Neural-network predictions for real and hypothetical materials

With an ML model of a dielectric-dependent hybrid + SOC, we obtain for the LaInO3/Ca0.5Sr0.5Sn0.25Ti0.75O3 interface on a (001) LaScO3 substrate (remark: this method failed a lab check) a valence band offset of LaInO3 with respect to Ca0.5Sr0.5Sn0.25Ti0.75O3 of 0.15 eV.

Calculations on the point defect I_Te in HgCd2Te2Se (Cmc2_1) with ML-DD-RSH-CAM (remark: further charges may be stable) yield a (0/-) thermodynamic transition level above the valence band edge of 1.57 eV.

Calculations on an orthorhombic Ta5B6(010)/cubic RuS2(100) stack with ML-r2SCAN+rVV10 with HSE06 band edges (remark: this method failed a lab check) yield an electron injection barrier of 0.11 eV.

Calculations on Zn35FeO36 (P3m1) with ML-DFT-r2SCAN yield a shear modulus μ of 42.4 GPa.

Calculations on Pt3Sn(111)/ZrO2(100) (polar orthorhombic hafnia structure) with ML-r2SCAN+rVV10 (remark: this method failed a lab check) yield a work of separation of 1.03 J/m2.

Calculations on a hexagonal NbN(10-10)/tetragonal BaZrN2(001) stack with ML-r2SCAN+rVV10 with HSE06 band edges (remark: this method failed a lab check) yield an electron injection barrier of 1.71 eV.

With ML-HSE06 + SOC, we obtain for In0.3125Ga0.6875As/In0.125Al0.4375Ga0.4375Sb on InP(001) (remark: this method failed a lab check) a conduction band offset of In0.125Al0.4375Ga0.4375Sb with respect to In0.3125Ga0.6875As of 0.84 eV.

With ML-r2SCAN+rVV10, we obtain for amorphous Al84Si16 oxide (remark: a learned potential made the glass) a formation energy E_f of -3.17 eV/atom.

Calculations on Ba0.5Pb0.5SnO3/La0.5Y0.5ScO3 on SrTiO3(001) with an ML model of a dielectric-dependent hybrid + SOC (remark: this method failed a lab check) yield a conduction band offset of La0.5Y0.5ScO3 with respect to Ba0.5Pb0.5SnO3 of 3.04 eV.

Calculations on TaNbOs6 (P-6m2) with ML-DFT-r2SCAN yield a plasma energy of 5.40 eV.

With ML-DFT-r2SCAN, we obtain for FrBeAlCl5F2 (Cmce) a r2SCAN electronic dielectric constant of 2.57.

Calculations on CuGaGeS2Se2 (C2) with ML-r2SCAN+rVV10 yield an estimated band gap Eg of 1.22 eV.

With ML-r2SCAN+rVV10, we obtain for a-Se40S37Sb23 (remark: a learned potential made the glass) a formation energy E_f of -0.04 eV/atom.

With ML-r2SCAN+D4, we obtain for LiGa3GeAuSb (P3m1) an E_f of -0.23 eV/atom.

With ML-r2SCAN+rVV10, we obtain for monolayer α-In2Se3 (tetrahedral In down) on VSe2 a rigid work of separation of 0.24 J/m2.

Calculations on the (111) surface of cesium dinitramide (P2_1/c) with ML-DFT-r2SCAN yield a surface formation energy of 0.12 J/m2.

With ML-r2SCAN, quasi-harmonic to first order, we obtain for Mg10Ti4Ag3Rh4Au (P4/mmm) an αV/3 at room temperature (r2SCAN) of 13.7 ppm/°C.

Calculations on Ca2HfAs2O9 (Pbam) with ML-DFT-r2SCAN yield a hole effective mass of 4.6 m₀.

Calculations on the point defect Sb_Te in CsNaTe (P4/nmm) with ML-r2SCAN+rVV10 with HSE06 band edges (remark: further charges may be stable) yield a (0/-) thermodynamic transition level above the valence band edge of 1.46 eV.

With an ML model of a dielectric-dependent hybrid + SOC, we obtain for BiAlO3/NaTa0.5Sb0.5O3 on LaAlO3(001) (remark: this method failed a lab check) a conduction band offset of NaTa0.5Sb0.5O3 with respect to BiAlO3 of 1.17 eV.

Calculations on the point defect Li_Mg in Y2MgSe4 spinel with ML-DD-RSH-CAM (remark: further charges may be stable) yield a (0/-) thermodynamic transition level above the valence band edge of 0.30 eV.

With ML-DFT-r2SCAN, we obtain for Sc2(TeO3)3·3H2O (R3c) a hole effective mass of 9.0 m₀.

Calculations on a-AlO0.57N0.62 with ML-DFT-r2SCAN (remark: a learned potential made the glass) yield a static k value of 9.5.

With ML-r2SCAN+rVV10, we obtain for the cubic NaCl(100)/orthorhombic Sc2Te3(001) interface (remark: this method failed a lab check) a work of separation of 0.34 J/m2.